crystal & functional & remark & W_sep [J m-2] \\
\hline
Pmmn Ag3Sn(001) on P3121 GeO2(10-10) & ML-r2SCAN+rVV10 & this method failed a lab check & 1.59 \\
hexagonal Si3N4(11-20) on top of orthorhombic InPO4(001) & ML-r2SCAN+rVV10 & this method failed a lab check & 2.50 \\
Fd-3m Bi2Ru2O7(100) on Pm-3n Nb3Pt(110) & ML-r2SCAN+rVV10 & this method failed a lab check & 5.11 \\
P21/c Sr2B2O5(101) on Fm-3m CsF(110) & ML-r2SCAN+rVV10 & this method failed a lab check & 0.78 \\
D88 Ti5Si3(0001) on top of cubic TbHg(110) & ML-r2SCAN+rVV10 & this method failed a lab check & 2.67 \\
Pm-3m LaMg(111) on F-43m TbNiSb(110) & ML-r2SCAN+rVV10 & this method failed a lab check & 1.93 \\
rhombohedral BaSiF6(10-10) on top of trigonal Mg4Ta2O9(0001) & ML-r2SCAN+rVV10 & this method failed a lab check & 0.77 \\
α-Ti3AlC2(0001) on top of orthorhombic Sr2In2O5(100) & ML-r2SCAN+rVV10 & this method failed a lab check & 4.40 \\
orthorhombic PtGe2(110) on top of cubic BeS(110) & ML-r2SCAN+rVV10 & this method failed a lab check & 0.40 \\
orthorhombic YCuS2(100) on top of hexagonal ScB2(0001) & ML-r2SCAN+rVV10 & this method failed a lab check & 2.15 \\
cubic AuZn(110) on top of orthorhombic PtGeSe(010) & ML-r2SCAN+rVV10 & this method failed a lab check & 1.35 \\
trigonal ZrTe2(0001) on top of rock-salt MgO(100) & ML-r2SCAN+rVV10 & this method failed a lab check & 0.35 \\
orthorhombic Ag3PSe4(010) on top of orthorhombic Ag3PS4(010) & ML-r2SCAN+rVV10 & this method failed a lab check & 0.46 \\
Fm-3m NaBr(110) on P-3m1 Nd2O3(0001), fit 2 & ML-r2SCAN+rVV10 & this method failed a lab check & 0.47 \\
monoclinic MgWO4(010) on top of orthorhombic MgSiN2(100) & ML-r2SCAN+rVV10 & this method failed a lab check & 2.13 \\
pyrite-type PtAs2(100) on top of tetragonal SnO2(100) & ML-r2SCAN+rVV10 & this method failed a lab check & 1.21 \\
hexagonal ZrB2(0001) on top of trirutile MgTa2O6(101) & ML-r2SCAN+rVV10 & this method failed a lab check & 2.43 \\
CrB-type NiB(111) on top of cubic Si(110), coincidence cell 2 & ML-r2SCAN+rVV10 & this method failed a lab check & 2.70 \\
orthorhombic LaAsTe(001) on top of rhombohedral MoS2(0001) & ML-r2SCAN+rVV10 & this method failed a lab check & 0.49 \\
hexagonal Mg(0001) on top of monoclinic YTaO4(11-1) & ML-r2SCAN+rVV10 & this method failed a lab check & 0.70 \\
tetragonal PaAs2(001) on top of hexagonal WN(0001) & ML-r2SCAN+rVV10 & this method failed a lab check & 3.93 \\
zircon-type TbVO4(100) on top of cubic Ar(111) & ML-r2SCAN+rVV10 & this method failed a lab check & 0.27 \\
rhombohedral Y2C(10-14) on top of orthorhombic SiS2(010) & ML-r2SCAN+rVV10 & this method failed a lab check & 1.25 \\
tetragonal TiSb2(110) on top of cubic ZnS(110) & ML-r2SCAN+rVV10 & this method failed a lab check & 0.79 \\
CsCl-type TmTl(100) on top of tetragonal TeO2(110) & ML-r2SCAN+rVV10 & this method failed a lab check & 5.62 \\
P63/mmc Ti3Al(0001) on Fm-3m KF(100), fit 2 & ML-r2SCAN+rVV10 & this method failed a lab check & 0.60 \\
fcc Cu(100) on top of orthorhombic PtGe(101) & ML-r2SCAN+rVV10 & this method failed a lab check & 2.88 \\
fcc Pd(111) on top of tetragonal K2HgO2(001) & ML-r2SCAN+rVV10 & this method failed a lab check & 0.52 \\
cubic NaBr(110) on top of anti-Ruddlesden-Popper Ca4P2O(001) & ML-r2SCAN+rVV10 & this method failed a lab check & 0.55 \\
orthorhombic KNbO3(010) on top of trigonal SiO2(01-11) & ML-r2SCAN+rVV10 & this method failed a lab check & 1.91 \\
tetragonal Sr2TiO4(110) on top of cubic LaPd3(110) & ML-r2SCAN+rVV10 & this method failed a lab check & 1.69 \\
P-4m2 InGaSb2(100) [zincblende (110)] on I41md TaP(001) & ML-r2SCAN+rVV10 & this method failed a lab check & 2.84 \\